Crystal, Method, Remark, Result
SmSI(0001) [R-3m]/Ca3GeO(011) [Imma] interface, ML-r2SCAN+rVV10 with HSE06 band edges, 4f levels left out, valence band step from Ca3GeO to SmSI -2.82 eV
PrSF(001) [P4/nmm]/YPtSb(100) [F-43m] interface, ML-r2SCAN+rVV10 with HSE06 band edges, 4f levels left out, valence band step from YPtSb to PrSF -2.63 eV